# A fitted model's guesses for possibly hypothetical materials

trigonal O₄Sm₂ (space group P3̄m1), Sm_O + O_Sm antisite pair, charge: 0 by ML-DFT (r2SCAN) → formation energy of a close antisite pair 8.43 eV
trigonal As₁₃Ge₄Se₂₁ (space group P3̄m1), As_Ge + Ge_As antisite pair, charge: 0 by ML-r²SCAN+rVV10 → formation energy of a close antisite pair -0.02 eV
monoclinic AuLa₃Pd₃ (space group C2/m), La_Au + Au_La antisite pair, charge: 0 by ML-DFT (r2SCAN) → formation energy of a close antisite pair 1.90 eV
pyrochlore Gd₂O₇Zr₂, Zr_O + O_Zr antisite pair, charge: 0 by ML-DFT (r2SCAN) → formation energy of a close antisite pair 7.72 eV
tetragonal Hf₃Re₁₂Y₂Zr (space group I4₁/amd), Re_Y + Y_Re antisite pair, charge: 0 by ML-DFT (r2SCAN) → formation energy of a close antisite pair 3.96 eV
trigonal Al₂Au₃ (space group P3̄m1), Au_Al + Al_Au antisite pair, charge: 0 by ML-DFT (r2SCAN) → formation energy of a close antisite pair 1.01 eV
hexagonal PPdRb (space group P6₃/mmc), Rb_Pd + Pd_Rb antisite pair, charge: 0 by ML-DFT (r2SCAN) → formation energy of a close antisite pair 3.70 eV
cubic WZn₁₂ (space group Im3̄), Zn_W + W_Zn antisite pair, charge: 0 by ML-DFT (r2SCAN) → formation energy of a close antisite pair 1.80 eV
ScZn2Ga (space group Fm-3m), Ga and Zn on each other's sites, charge: 0 by ML-DFT (r2SCAN) → formation energy of a close antisite pair 0.22 eV
orthorhombic Re₂Rh₃W (space group Pmma), Rh_W + W_Rh antisite pair, charge: 0 by ML-DFT (r2SCAN) → formation energy of a close antisite pair 0.66 eV
tetragonal B₃Pd₂Ru₂WY₄ (space group P4/mmm), Pd_Ru + Ru_Pd antisite pair, charge: 0 by ML-DFT (r2SCAN) → formation energy of a close antisite pair 0.80 eV
orthorhombic PtTe₂ (space group Cmcm), Pt_Te + Te_Pt antisite pair, charge: 0 by ML-DFT (r2SCAN) → formation energy of a close antisite pair 2.29 eV
Rh2ZnAl (space group P4/mmm), Al and Rh on each other's sites, charge: 0 by ML-DFT (r2SCAN) → formation energy of a close antisite pair 2.78 eV
monoclinic FeGaO₃ (space group C2/m), Fe_Ga + Ga_Fe antisite pair, charge: 0 by ML-DFT (r2SCAN) → formation energy of a close antisite pair 0.69 eV
orthorhombic Co₂GaMgZr₂ (space group Cmcm), Co_Mg + Mg_Co antisite pair, charge: 0 by ML-DFT (r2SCAN) → formation energy of a close antisite pair 1.33 eV
Co3NiO(VO4)2 (space group P21/c), Co and Ni on each other's sites, charge: 0 by ML-r²SCAN+U → formation energy of a close antisite pair 0.24 eV
hexagonal BCaPt₂ (space group P6₂22), B_Pt + Pt_B antisite pair, charge: 0 by ML-DFT (r2SCAN) → formation energy of a close antisite pair 2.89 eV
TaAgCs2Se4 (space group Fddd, orthorhombic), Ta–Cs antisite pair, charge: 0 by ML-r²SCAN+rVV10 → formation energy of a close antisite pair 5.01 eV
rhombohedral BCoF₅ (space group R3̄m), B_Co + Co_B antisite pair, charge: 0 by ML-r²SCAN+U → formation energy of a close antisite pair 3.79 eV
rhombohedral Ni₆Ti₇ (space group R3̄m), Ti_Ni + Ni_Ti antisite pair, charge: 0 by ML-DFT (r2SCAN) → formation energy of a close antisite pair 0.66 eV
tetragonal C₂N₂Sc₃Zr (space group P4/mmm), Zr_C + C_Zr antisite pair, charge: 0 by ML-DFT (r2SCAN) → formation energy of a close antisite pair 5.97 eV
triclinic CrMoO₇P (space group P1̄), Mo_P + P_Mo antisite pair, charge: 0 by ML-r²SCAN+U → formation energy of a close antisite pair 1.27 eV
cubic Al₈Ca₁₉P₇ (space group Fm3̄m), Ca_Al + Al_Ca antisite pair, charge: 0 by ML-DFT (r2SCAN) → formation energy of a close antisite pair 2.15 eV
monoclinic Pt₂RhSi (space group C2/m), Pt_Si + Si_Pt antisite pair, charge: 0 by ML-DFT (r2SCAN) → formation energy of a close antisite pair 1.94 eV